Formula & Symmetry & Method & Result \\
\hline
Ga$_{2}$Mg$_{2}$Zn$_{15}$ & Aem2 & ML-r2SCAN & estimated band gap 0.00 eV \\
F$\bar{4}$3m beryllium telluride (110) covered by P$\bar{3}$m1 Li$_{2}$CeP$_{2}$(0001) & - & ML-r2SCAN+rVV10 with HSE06 band edges & VBO (Li$_{2}$CeP$_{2}$ − BeTe) 0.58 eV \\